Be4AlCo4NiPt2 (space group R-3m) by ML-r²SCAN -> estimated band gap 0.00 eV
Th2TeSi3 (space group P3m1) by ML-r2SCAN+rVV10 -> shear modulus 33.3 GPa
K10ZnSi2O10 (space group C2/m) by ML-r²SCAN -> hole mass 16.1 m_e
GaAs0.625Sb0.375/In0.875Ga0.125P on AlAs0.125Sb0.875(001) by ML-HSE06 + spin-orbit coupling (remark: this method failed a lab check) -> electron barrier from the first layer into the second 0.12 eV